## amorphous SiO₂–HfO₂ dielectric stack whose Ce–Tm–O interlayer contains 10.9×10¹⁴ cations per square centimetre (50% Ce and 50% Tm)
ML-r²SCAN results
remark: a learned potential made the glass; this method failed a lab check; the HfO2 is largely crystalline
threshold shift: -0.381 V

## Nb₂Cr₃Ir [Pbam, orthorhombic]
ML-r²SCAN results
estimated band gap: 0.00 eV

## Ba₂Nb₃In₁₁Ga₄Au₆ [Cm, monoclinic]
ML-r²SCAN results
plasma frequency: 2.61 eV

## ScRu on Si(110)
ML-r²SCAN results
interface energy: -0.78 J/m²

## Th₆Zr₆Ga₂C₇S₃ [C2/c, monoclinic]
ML-r²SCAN results
energy of formation: -1.09 eV/atom

## MgTe/ZnTe interface, coherently strained to (001)-oriented Zn₀.₃₇₅Cd₀.₆₂₅Te
ML-HSE06+SOC results
remark: this method failed a lab check
electron barrier from the first layer into the second: -0.49 eV

## ErTaO₄ [C2/c, monoclinic]
ML-r2SCAN+U+rVV10 results
remark: 4f levels left out
estimated band gap: 4.68 eV

## ordered Cd₀.₅Zn₀.₅Se [P4̄m2, tetragonal], migration of the Zn vacancy, ion charge: 2, path: the easiest
ML-HSE06 on a learned potential's paths results
migration barrier: 1.31 eV